At the ML-r²SCAN level, the (011) surface of AmVO4 [Fddd] shows an ionisation energy of 5.27 eV. At the ML-r2SCAN+rVV10 level, the (120) AuHgTe5 surface [#71] shows a work function φ of 4.84 eV. At the ML-r2SCAN+rVV10 level, La3SbO6 [P213] shows a formation enthalpy of -3.17 eV/atom. At the ML-r2SCAN+rVV10 level, monolayer PtTe2 supported on W (100) shows an ideal work of separation (unrelaxed) of 3.24 J/m^2.